Learned estimates of DFT results for real and hypothetical materials.

amorphous Zn36Te64 | ML-r2SCAN+rVV10 (remark: a learned potential made the glass) | Young modulus 28 GPa
non-crystalline B<sub>0.51</sub>Si<sub>0.18</sub>La<sub>0.17</sub>Al<sub>0.14</sub>O<sub>1.59</sub> | ML-r2SCAN+rVV10 (remark: a learned potential made the glass) | Young modulus 59 GPa
Ge0.68Nb0.27Ti0.05O2.13 glass | ML-r2SCAN+rVV10 (remark: a learned potential made the glass) | Young modulus 50 GPa
non-crystalline Nb<sub>0.49</sub>Ti<sub>0.39</sub>Hf<sub>0.12</sub>O<sub>2.245</sub> | ML-r2SCAN+rVV10 (remark: a learned potential made the glass) | Young modulus 95 GPa
non-crystalline Ge<sub>0.33</sub>Se<sub>0.45</sub>S<sub>0.22</sub> | ML-r2SCAN+rVV10 (remark: a learned potential made the glass) | Young modulus 16 GPa
a-W<sub>0.57</sub>Ta<sub>0.33</sub>Cu<sub>0.1</sub> | ML-r2SCAN (remark: a learned potential made the glass; the modulus is about 15% above a fully relaxed glass's) | Young modulus 183 GPa
non-crystalline SiAlO<sub>x</sub>N<sub>y</sub> (Si:Al = 82:18, O:N = 95:5) | ML-r2SCAN+rVV10 (remark: a learned potential made the glass) | Young modulus 81 GPa
non-crystalline MgSrO<sub>x</sub>N<sub>y</sub> (Mg:Sr = 85:15, O:N = 56:44) | ML-r2SCAN+rVV10 (remark: a learned potential made the glass) | Young modulus 96 GPa
amorphous Ag12Si9Te79 | ML-r2SCAN+rVV10 (remark: a learned potential made the glass) | Young modulus 25 GPa
amorphous Si55Al45 oxynitride with 36% N | ML-r2SCAN+rVV10 (remark: a learned potential made the glass) | Young modulus 159 GPa
a-Zr<sub>0.72</sub>Nb<sub>0.22</sub>B<sub>0.06</sub> | ML-r2SCAN (remark: a learned potential made the glass; the modulus is about 15% above a fully relaxed glass's) | Young modulus 71 GPa
amorphous Fe44Co42P14 | ML-r2SCAN (remark: a learned potential made the glass; the modulus is about 15% above a fully relaxed glass's) | Young modulus 156 GPa